Predictions of a model fitted to DFT for materials that may not exist (not simulated directly).

ML-r2SCAN+rVV10 run on 1L α-In2Se3 (tetrahedral In down) in contact with TiC (100) finished: unrelaxed W_sep = 0.34 J/m2
ML-r2SCAN+rVV10 run on monolayer PbI2 on Ru(11-20) finished: unrelaxed W_sep = 1.76 J/m2
ML-r2SCAN+rVV10 run on 1L α-In2Se3 (octahedral In down) in contact with Ir (100) finished: unrelaxed W_sep = 3.50 J/m2
ML-r2SCAN+rVV10 run on 1L TiS3 in contact with Cr (110) finished: unrelaxed W_sep = 5.47 J/m2
ML-r2SCAN+rVV10 run on 1L ZrNCl in contact with VN (100) finished: unrelaxed W_sep = 0.54 J/m2
ML-r2SCAN+rVV10 run on monolayer phosphorene on Ru(10-10) finished: unrelaxed W_sep = 5.21 J/m2
ML-r2SCAN+rVV10 run on monolayer WSSe (S side down) on Tl(0001) finished: unrelaxed W_sep = 0.45 J/m2
ML-r2SCAN+rVV10 run on 1L GeSe in contact with Rh (100) finished: unrelaxed W_sep = 3.73 J/m2
ML-r2SCAN+rVV10 run on 1L MoS2 in contact with TaC (100) finished: unrelaxed W_sep = 0.79 J/m2
ML-r2SCAN+rVV10 run on 1L WS2 in contact with Mo (111) finished: unrelaxed W_sep = 1.58 J/m2
ML-r2SCAN+rVV10 run on 1L Bi2Te3 in contact with Ag (110) finished: unrelaxed W_sep = 0.84 J/m2
ML-r2SCAN+rVV10 run on monolayer ZrS3 on Au(100) finished: unrelaxed W_sep = 0.63 J/m2
ML-r2SCAN+rVV10 run on 1L MoS2 in contact with TiN (110) finished: unrelaxed W_sep = 1.31 J/m2
ML-r2SCAN+rVV10 run on 1L TiS3 in contact with Os (10-10) finished: unrelaxed W_sep = 4.13 J/m2
ML-r2SCAN+rVV10 run on 1L PtTe2 in contact with TiTe2 finished: unrelaxed W_sep = 0.28 J/m2
ML-r2SCAN+rVV10 run on 1L BiOCl in contact with Cu (111) finished: unrelaxed W_sep = 0.41 J/m2
ML-r2SCAN+rVV10 run on monolayer MoTe2 on VSe2 finished: unrelaxed W_sep = 0.34 J/m2
ML-r2SCAN+rVV10 run on 1L GaTe in contact with IrO2 (110) finished: unrelaxed W_sep = 0.65 J/m2
ML-r2SCAN+rVV10 run on 1L GeS in contact with MoSi2 (110) finished: unrelaxed W_sep = 1.44 J/m2
ML-r2SCAN+rVV10 run on 1L ZrSe3 in contact with TiN (100) finished: unrelaxed W_sep = 1.37 J/m2
ML-r2SCAN+rVV10 run on monolayer PtSe2 on RhTe2 finished: unrelaxed W_sep = 0.38 J/m2
ML-r2SCAN+rVV10 run on monolayer arsenene on HfN(100) finished: unrelaxed W_sep = 1.71 J/m2
ML-r2SCAN+rVV10 run on 1L PdSe2 in contact with NiSi2 (111) finished: unrelaxed W_sep = 1.84 J/m2
ML-r2SCAN+rVV10 run on monolayer antimonene on TiSe2 finished: unrelaxed W_sep = 0.26 J/m2